Surrogate-model predictions

Within ML-r²SCAN+rVV10, P2₁/c MoO₂(101̄) with an I4/mcm Co₂B(211) overlayer is found to have a work of separation of 1.8 J/m².

Pnnm PtO₂(100) with a Pnma ZrGe(110) overlayer was studied in ML-r²SCAN+rVV10 (remark: this method failed a lab check: work of separation), where its work of separation equals 4.8 J/m².

Fm3̄m BaF₂(111) with a Pa3̄ FeS₂(100) overlayer was studied in ML-r²SCAN+rVV10, where its work of separation equals 0.6 J/m².

R3m Sb₂TeSe₂(0001) with a Fm3̄m NdSe(100) overlayer was studied in ML-r²SCAN+rVV10 (remark: this method failed a lab check: work of separation), where its work of separation equals 0.7 J/m².

Fm3̄m ZrO₂(110) with a Cmcm Zr₃AlN(021) overlayer was studied in ML-r²SCAN+rVV10 (remark: this method failed a lab check: work of separation), where its work of separation equals 2.7 J/m².

Pnnm InS(010) with a P6̄m2 MoC(112̄0) overlayer was studied in ML-r²SCAN+rVV10 (remark: this method failed a lab check: work of separation), where its work of separation equals 2.3 J/m².

P63/mcm Y5Si3(10-10) on Fm-3m PbS(100) was studied in ML-r²SCAN+rVV10 (remark: this method failed a lab check: work of separation), where its work of separation equals 2.4 J/m².

Pbcn Mo₂C(101) with a P4/mmm CoPt(001) overlayer was studied in ML-r²SCAN+rVV10, where its work of separation equals 4.4 J/m².

Within ML-r²SCAN+rVV10, F4̄3m CdTe(110) with a Pnma CoB(210) overlayer (remark: this method failed a lab check: work of separation) is found to have a work of separation of 1 J/m².

Within ML-r²SCAN+rVV10, Cmce Ga(111) with an I4₁/amd YSi₂(001) overlayer is found to have a work of separation of 1.6 J/m².

P6₃/mcm Nb₅N₆(101̄0) with a Fm3̄m Th(100) overlayer was studied in ML-r²SCAN+rVV10, where its work of separation equals 4 J/m².

Within ML-r²SCAN+rVV10, Fm3̄m TbAs(100) with a Pnma Nb₂C(100) overlayer is found to have a work of separation of 2.3 J/m².

Within ML-r²SCAN+rVV10, P6₃/mmc Er(0001) with an I4/mcm Fe₂B(001) overlayer is found to have a work of separation of 4.1 J/m².

Within ML-r²SCAN+rVV10, I4̄2m Ag₂BaGeS₄(110) with a Pm3̄m TmTl(110) overlayer (remark: this method failed a lab check: work of separation) is found to have a work of separation of 1.8 J/m².

Within ML-r²SCAN+rVV10, I-42d CdGeAs2(100) on I-4 ZnGa2Te4(100) is found to have a work of separation of 1.2 J/m².

Within ML-r²SCAN+rVV10, Fm-3m TmN(100) on Fm-3m LiBr(100) is found to have a work of separation of 0.4 J/m².

P2₁3 PdGa(100) with a Fm3̄m LaH₂(111) overlayer was studied in ML-r²SCAN+rVV10, where its work of separation equals 2 J/m².

Within ML-r²SCAN+rVV10, Fd3̄m MgSc₂S₄(100) with a Fm3̄m TiN(100) overlayer (remark: this method failed a lab check: work of separation) is found to have a work of separation of 0.8 J/m².

P3̄m1 Nd₂O₃(011̄1) with a Fm3̄m Ir(100) overlayer was studied in ML-r²SCAN+rVV10 (remark: this method failed a lab check: work of separation), where its work of separation equals 1.9 J/m².

P4/nmm AgLaOS(102) with a C2/c Cu₆Sn₅(100) overlayer was studied in ML-r²SCAN+rVV10 (remark: this method failed a lab check: work of separation), where its work of separation equals 1 J/m².

Within ML-r²SCAN+rVV10, P6̄2m Pd₂Si(112̄1) with a R3̄m HgIn(011̄2) overlayer is found to have a work of separation of 1.8 J/m².

Within ML-r²SCAN+rVV10, P63/mmc Re(0001) on P-3m1 HfSe2(0001) (remark: this method failed a lab check: work of separation) is found to have a work of separation of 1.1 J/m².

Within ML-r²SCAN+rVV10, Na(110) on Mo-ended MoB2(0001) (rhombohedral MoB2 structure) (remark: this method has passed no lab check, and failed one on pairs that react) is found to have a work of separation of 1.4 J/m².

Within ML-r²SCAN+rVV10, C2/m TaSb2(20-1) on F-43m InAs(110) (remark: this method failed a lab check: work of separation) is found to have a work of separation of 0.7 J/m².

Pm3̄m NbO(100) with a Fm3̄m Rh(100) overlayer was studied in ML-r²SCAN+rVV10, where its work of separation equals 5.4 J/m².

P6/mmm VB2(10-12) on Pnnm InS(010) was studied in ML-r²SCAN+rVV10 (remark: this method failed a lab check: work of separation), where its work of separation equals 2.6 J/m².

Within ML-r²SCAN+rVV10, Pnma Sb₂S₃(100) with a P6₃mc PbI₂(0001) [4H polytype] overlayer is found to have a work of separation of 0.2 J/m².

Im-3m Cr(110) on Fd-3m Ge(110) was studied in ML-r²SCAN+rVV10 (remark: this method failed a lab check: work of separation), where its work of separation equals 3.1 J/m².

Within ML-r²SCAN+rVV10, Fm3̄m KF(100) with a Fd3̄m LuRh₂(110) overlayer (remark: this method failed a lab check: work of separation) is found to have a work of separation of 0.8 J/m².

Within ML-r²SCAN+rVV10, P4/mmm TiAl(001) on I4/mcm Ta2B(101) is found to have a work of separation of 4.9 J/m².

Within ML-r²SCAN+rVV10, Imma Zn₂SnO₄(010) [spinel (110)] with a P2₁3 CoSi(110) overlayer (remark: this method failed a lab check: work of separation) is found to have a work of separation of 3.5 J/m².

R3̄c GaF₃(101̄4) with an I4/mmm NbPd₃(112) overlayer was studied in ML-r²SCAN+rVV10 (remark: this method failed a lab check: work of separation), where its work of separation equals 1.3 J/m².